Values estimated by a neural network for known or invented materials (not calculations)

Compound & Method & Remark & Predicted optical band gap (Tauc) [eV] \\
\hline
amorphous Al8Ge92 & ML-r2SCAN with HSE06's shift & a learned potential made the glass; this method failed a lab check & 0.60 \\
amorphous Hf44C28Si18La10 oxynitride with 77% N & ML-r2SCAN with HSE06's shift & a learned potential made the glass; this method failed a lab check & 3.23 \\